{"formula": "Si32.6Sn6.4Ba1.2O20.9N38.9 glass", "xc": "ML-DFT-r2SCAN", "remark": "a learned potential made the glass", "εs": 10}